According to ML-r2SCAN+rVV10 with HSE06 band edges, the 1L zirconium trisulfide/titanium nitride (100) interface (remark: this method failed a lab check) has an electron Schottky barrier of 0.15 eV. At the ML-r2SCAN+rVV10 level, MgSn3S4 [R-3m] shows a G-modulus of 34.8 GPa. At the ML-r2SCAN with HSE06 band edges level, the gallium arsenide (110)–HfNi$_2$Si$_2$ interface (remark: this method failed a lab check) shows an electron Schottky barrier of 0.59 eV. According to ML-r2SCAN+rVV10, the (201) facet of dibismuth tetroxide [C2/m] (from the bulk band edges) has a valence band maximum below the vacuum level of 6.44 eV.